Surrogate-model predictions

{"compound": "HfZrO4", "space_group": "Pc", "system": "F on O's site next to Te on O's site, an ordered alloy", "method": "surrogate hybrid DFT (HSE06)", "association energy (isolated defects minus complex) for (F_{O}–Te_{O})⁻ formed from F_{O}⁺ + Te_{O}²⁻ [eV]": 0.96}